Note: every value here is a machine-learned estimate of the named method's result; none was calculated or measured. Some random noise has been added.

Modelling Ce(001) on Zr-ended ZrB2(0001) with 1/3 ML of hydrogen between them (remark: not checked against measurements) with ML-predicted DFT (r2SCAN), one finds that the interfacial work of separation (both surfaces relaxed, impurity retained by the one that binds it more strongly) is about 2.17 J m-2.
Estimated relaxed separation work (lower of the values for leaving the impurity on the film or on the substrate) for a layer of Au(001) on a substrate of CaMoO4(001) with 1.00 ML of fluorine sandwiched between them (remark: not checked against measurements) (ML-predicted DFT (r2SCAN)): 0.4 J m-2.
For an interface holding an amount of nitrogen equivalent to 0.33 ML between Cr(110) and NiGe(011) (remark: not checked against measurements), the relaxed work of adhesion expected from ML-predicted DFT (r2SCAN) is 1.7 J m-2.
The solute segregation energy (energy with the dopant at its preferred interface site less that with it in the semiconductor) obtained with ML-predicted DFT (r2SCAN) for an extra copper atom between lattice sites at the interface that SiGe(100) forms with MoB (relaxed from COD 9008953) (remark: an idealized interface) is -0.6 eV.
For the association energy for neutral defects (energy cost of separating the pair) of the Li–Ru complex (Li_i–Ru_i) in silicon-I, ML-predicted hybrid DFT (HSE06) yields 0.74 eV.
ML-predicted hybrid DFT (HSE06) predicts the total neutral-cluster binding energy for the Sn3GaV cluster in Si to be 3.9 eV.
The ML-predicted hybrid DFT (HSE06) data give the binding energy E_b (neutral pair from neutral constituents, positive if bound) for the N_{i}–Y_{Ge} complex in Ge (germanium) as about 2.2 eV.
Estimated minimum segregation energy (interface minus semiconductor interior, at the most favourable site) for an interstitial sodium atom at an interface site in the a-Sn0.6Zn0.4O1.6/Si(100) stack (remark: an idealized interface; a learned potential made the glass) (ML-predicted DFT (r2SCAN)): -3.70 eV.
For monolayer MoS2 with boron substituting for Mo sitting right next to one chlorine atom in place of a host S atom, the neutral complex binding energy expected from ML-predicted hybrid DFT (HSE06) is about 2.6 eV.
For the F_i defect added to the dopant-decorated vacancy ZnV in Si, we find the ML-predicted hybrid DFT (HSE06) interstitial trapping energy (energy before capture minus energy after, neutral charge states throughout) to be 2.8 eV.
For reference, the ML-predicted DFT (r2SCAN) film-substrate work of separation (including relaxation, with the impurity remaining on the surface where it is more stable) for Pd(111)/Pt-ended PtCoO2(0001) with fluorine at a dose of 8.3e14 cm^-2 between film and substrate (remark: not checked against measurements) is about 1.6 J m-2.
As for the YB2 (relaxed from COD 1510853)/Si(111) heterointerface hosting an extra titanium atom between lattice sites (remark: an idealized interface), the best-site segregation energy (interface minus semiconductor interior) with ML-predicted DFT (r2SCAN) comes out at -1.1 eV.
What does ML-predicted hybrid DFT (HSE06) give for the pair binding energy for neutral pair from neutral constituents (isolated defects minus complex) of the Mg_{Mo}-Liᵢ complex in molybdenite (MoS₂) (P6₃/mmc, No. 194)? 1.54 eV.
According to ML-predicted r2SCAN+rVV10, the impurity-modified work of separation for the In(101)/ScPO4(100) interface with boron impurities at 8.8e14 cm⁻² (remark: this method failed a lab check: a work of adhesion's change between two substrates) equals 0.5 J m-2.
For diamond cubic Si (Fd-3m) containing an interstitial nickel atom attached to a vacancy with three P on neighbouring lattice sites (remark: all defects neutral), the binding energy of the added interstitial at the ML-predicted hybrid DFT (HSE06) level of theory is about 3.41 eV.
Density functional theory with ML-predicted hybrid DFT (HSE06) puts the binding energy of the complex (neutral pair from neutral constituents, positive if bound) for the Hf-Pd pair (Hfᵢ–Pdᵢ) in zinc-blende SiGe (atomically ordered alloy) at 1.0 eV.
In this work, the binding energy (energy cost of separating the pair) for neutral defects for a Li_Si-F_Si pair in zinc-blende Si0.5Ge0.5 (F-43m, an ordered alloy) at the ML-predicted hybrid DFT (HSE06) level is 1.1 eV.
For the hydrogen-vacancy pair (Hᵢ–Va_Cu) in cuprite Cu₂O, the binding energy Eb (neutral defects, positive = bound) at the ML-predicted hybrid DFT (HSE06) level of theory is 2.9 eV.
